# Surrogate-model predictions for materials that may not exist (not calculations)

## Fe(110) on SnO2-ended BaSnO3(001) (cubic perovskite structure)
ML-r2SCAN+rVV10 results
remark: this method failed a lab check
W_sep: 2.33 J m-2

## CuAu(101) on Ti-ended TiB2(0001) (aluminium diboride structure)
ML-r2SCAN+rVV10 results
remark: this method failed a lab check
W_sep: 4.26 J m-2

## Nb (110)/W5Si3 (101) (W5Si3 structure) interface
ML-r2SCAN+rVV10 results
remark: this method failed a lab check
W_sep: 4.65 J m-2

## Ni (001)/Sc-terminated ScB2 (0001) (aluminium diboride structure) interface
ML-r2SCAN+rVV10 results
remark: this method failed a lab check
W_sep: 4.59 J m-2

## Al (111)/TiAl-terminated Ti3AlN (111) (antiperovskite structure) interface
ML-r2SCAN+rVV10 results
remark: this method failed a lab check
W_sep: 3.49 J m-2

## Ca (001)/HfSi2 (101) (C49 structure) interface
ML-r2SCAN+rVV10 results
remark: this method failed a lab check
W_sep: 1.98 J m-2

## TiAl (101)/IrSi (011) (MnP structure) interface
ML-r2SCAN+rVV10 results
remark: this method failed a lab check
W_sep: 3.63 J m-2

## Pd (111)/Si-terminated V3Si (111) (A15 structure) interface
ML-r2SCAN+rVV10 results
remark: this method failed a lab check
W_sep: 4.47 J m-2

## Sb(0001) on Mo-ended MoC(0001) (tungsten carbide structure)
ML-r2SCAN+rVV10 results
remark: this method failed a lab check
W_sep: 1.74 J m-2

## RuAl(110) on Y2Si2O7(110) (thortveitite structure)
ML-r2SCAN+rVV10 results
remark: this method failed a lab check
W_sep: 1.10 J m-2

## Au(001) on La2SiO5(−101) (X1 oxyorthosilicate structure)
ML-r2SCAN+rVV10 results
remark: this method failed a lab check
W_sep: 0.80 J m-2

## Zn (0001)/BeO (11−20) (wurtzite structure) interface
ML-r2SCAN+rVV10 results
remark: this method failed a lab check
W_sep: 0.40 J m-2

## Cr(110) on CuAlO2(01−12) (delafossite structure)
ML-r2SCAN+rVV10 results
remark: this method failed a lab check
W_sep: 2.05 J m-2

## RuAl(110) on MgO(110) (rock salt structure)
ML-r2SCAN+rVV10 results
remark: this method failed a lab check
W_sep: 2.11 J m-2

## Li (110)/N-terminated TaN (11−21) (ε-TaN structure) interface
ML-r2SCAN+rVV10 results
remark: this method failed a lab check
W_sep: 2.40 J m-2

## Zr (0001)/SnO (001) (litharge structure) interface
ML-r2SCAN+rVV10 results
remark: this method failed a lab check
W_sep: 1.53 J m-2